Formula & Symmetry & Theory & Remark & Result \\
\hline
ZnMn3(P2O7)2 & P21/c & ML-r²SCAN+U & - & cell volume per atom 11.6 A^3/atom \\
CaI2 & C2/m & ML-r²SCAN+rVV10 & - & phonon free energy at 298 K -68 meV per atom \\
Na5CuI4 & I4/mmm & ML-r²SCAN+rVV10 & - & formation energy E_f calculated with spin–orbit coupling (SOC) -1.04 eV/atom \\
MnPt₆Sr & Fm-3m & ML-DFT-r2SCAN & - & energy advantage of parallel spin alignment over the best alternative arrangement -11 meV per magnetic atom \\
Np₅Pt₂ & C2/c & ML-DFT-r2SCAN & - & formation energy E_f calculated with spin–orbit coupling (SOC) -0.48 eV/atom \\
AlAu₈Yb₂ & Immm & ML-DFT-r2SCAN & - & cohesive energy with SOC 3.93 eV/atom \\
ZrPdGe3 & P2/m & ML-DFT-r2SCAN & - & colour parameter L* 79.7 \\
Ca5Ti2B8 & P4/mbm & ML-DFT-r2SCAN & - & absorptive part of the interband relative permittivity at 1 eV 20.2 \\
BiFO₅S₂ & C222₁ & ML-DFT-r2SCAN & - & widest gap in the phonon density of states 219 cm^-1 \\
C₁₂H₁₂Br₂N₂Au & P-1 & ML-r²SCAN+rVV10 & - & elastic constant C33 21 GPa \\
Al₂Au₁₀Ca & Fmmm & ML-DFT-r2SCAN & - & width of the energy range where the principal components of Re ε differ in sign 0.000 eV \\
Y2FeNi3 & P63/mmc & ML-DFT-r2SCAN & - & largest principal plasma frequency 2.41 eV \\
NTa₃Tl & Pm-3m & ML-DFT-r2SCAN & - & r.m.s. Fermi speed 4.42 ×10⁵ m/s \\
Li₅O₆Re & C2/m & ML-DFT-r2SCAN & - & average phonon frequency ⟨ω⟩ 397 cm^-1 \\
film of ZrBi on c-BN (110) & - & ML-r²SCAN with HSE06 band edges & this method failed a lab check & hole barrier height 3.02 eV \\
Rh₈ScTi₈Zr₂ & P-3m1 & ML-DFT-r2SCAN & - & wavelength of the reflectance dip 442 nm \\